{"formula": "In3Ca18B8C4", "sg": "No. 12", "xc": "ML-r²SCAN", "absorption of a small sphere in water (400 to 700 nm) [μm²/μm³]": 28.6}
{"formula": "SbAlPtGa", "sg": "No. 164", "xc": "ML-r²SCAN", "absorption of a small sphere in water (400 to 700 nm) [μm²/μm³]": 13.2}
{"formula": "RhRuCoTa", "sg": "No. 216", "xc": "ML-r²SCAN", "absorption of a small sphere in water (400 to 700 nm) [μm²/μm³]": 7.24}
{"formula": "RhY2Ge", "sg": "No. 7", "xc": "ML-r²SCAN", "absorption of a small sphere in water (400 to 700 nm) [μm²/μm³]": 18.4}